Estimated by a model fitted to DFT

formula & theory & remark & work of interfacial separation [J/m²] \\
\hline
NiSi(001)/NiSb(0001) interface & ML-predicted r²SCAN+rVV10 & - & 3.26 \\
CoGa$_{3}$(100)/TaC(100) interface & ML-predicted r²SCAN+rVV10 & - & 1.8 \\
Co$_{2}$MnSi(211)/Co$_{2}$FeSi(100) interface & ML-predicted r²SCAN+rVV10 & - & 4.41 \\
cubic TaN(100)/Tc(0001) interface & ML-predicted r²SCAN+rVV10 & - & 3.85 \\
MoS2(0001) [R3m]/BaNiO3(10-10) [P6_3/mmc] stack & ML-predicted r²SCAN+rVV10 & - & 0.37 \\
Ba$_{2}$Nb$_{5}$O$_{9}$(001)/LaPd$_{3}$(100) interface & ML-predicted r²SCAN+rVV10 & - & 2.6 \\
tetragonal YSi$_{2}$(001)/MnPd(001) interface & ML-predicted r²SCAN+rVV10 & - & 4.22 \\
RhTe(10$\bar{1}$0)/RbCl(110) interface & ML-predicted r²SCAN+rVV10 & this method failed a lab check: work of separation & 0.22 \\
KCl(110)/tetragonal PbTiO$_{3}$(210) interface & ML-predicted r²SCAN+rVV10 & - & 0.7 \\
Cmcm TaB(001) on I4/mmm Y2BiO2(103) & ML-predicted r²SCAN+rVV10 & - & 2.01 \\
TaSe$_{3}$(001)/Ag$_{2}$GeS$_{3}$(100) interface & ML-predicted r²SCAN+rVV10 & this method failed a lab check: work of separation & 0.3 \\
TbMg(111)/Sm(0001) interface & ML-predicted r²SCAN+rVV10 & - & 1.57 \\
Co$_{2}$AlSi$_{2}$(11$\bar{2}$0)/Zr$_{3}$AlN(010) interface & ML-predicted r²SCAN+rVV10 & - & 4.16 \\
TiAl$_{3}$(112)/HfIr$_{3}$(100) interface & ML-predicted r²SCAN+rVV10 & - & 5.5 \\
Pd$_{7}$Se$_{4}$(010)/CuAlSe$_{2}$(101) interface & ML-predicted r²SCAN+rVV10 & this method failed a lab check: work of separation & 1.05 \\
VTc(100)/NbP(101) interface & ML-predicted r²SCAN+rVV10 & - & 4.74 \\
Im-3m W(111) on R-3 CrI3(0001) & ML-predicted r²SCAN+rVV10 & this method failed a lab check: work of separation & 1.44 \\
Im-3m Ta(110) on Cmcm Zr3AlN(001) & ML-predicted r²SCAN+rVV10 & - & 3.68 \\
Mg(10$\bar{1}$0)/TiTe$_{2}$(0001) interface & ML-predicted r²SCAN+rVV10 & - & 0.83 \\
ZrTe$_{2}$(0001)/Au(111) interface & ML-predicted r²SCAN+rVV10 & - & 0.79 \\
LiZn(111)/NiSi$_{2}$(111) interface & ML-predicted r²SCAN+rVV10 & - & 1.7 \\
MgAs$_{4}$(100)/La$_{2}$Si$_{2}$O$_{7}$(001) interface & ML-predicted r²SCAN+rVV10 & - & 1.19 \\
Nb$_{4}$AlC$_{3}$(0001)/Sn(110) interface & ML-predicted r²SCAN+rVV10 & - & 3.07 \\
Pa(101)/SrCN$_{2}$(01$\bar{1}$2) interface & ML-predicted r²SCAN+rVV10 & this method failed a lab check: work of separation & 1.17 \\
Fm-3m LaTe(100) on Pm-3m VTc(100) & ML-predicted r²SCAN+rVV10 & - & 2.39 \\
Ti$_{3}$InN(100)/KYS$_{2}$(10$\bar{1}$4) interface & ML-predicted r²SCAN+rVV10 & this method failed a lab check: work of separation & 1.29 \\
Pnma CaMnO3(010) on P4/mbm RbAlF4(001) & ML-predicted r²SCAN+rVV10 & - & 0.59 \\
PdAs$_{2}$(111)/Re(0001) interface & ML-predicted r²SCAN+rVV10 & - & 3.29 \\
InTe(100)/MgO(100) interface & ML-predicted r²SCAN+rVV10 & this method failed a lab check: work of separation & 0.42 \\
YNiBi(100)/tetragonal BaTiO$_{3}$(100) interface & ML-predicted r²SCAN+rVV10 & - & 1.67 \\
Hf$_{3}$Si$_{2}$(110)/AlGaAs$_{2}$(100) [zincblende (110)] interface & ML-predicted r²SCAN+rVV10 & this method failed a lab check: work of separation & 2.62 \\
MoP$_{2}$(010)/MgH$_{2}$(110) interface & ML-predicted r²SCAN+rVV10 & this method failed a lab check: work of separation & 0.94 \\